Estimated by a model fitted to DFT

Calculations on Be on Hf's site next to interstitial H in monoclinic HfO2 in P21/c with surrogate HSE06 yield a binding energy (positive if they attract) (Fermi level at the host's own trapped hole's level) of 0.27 eV.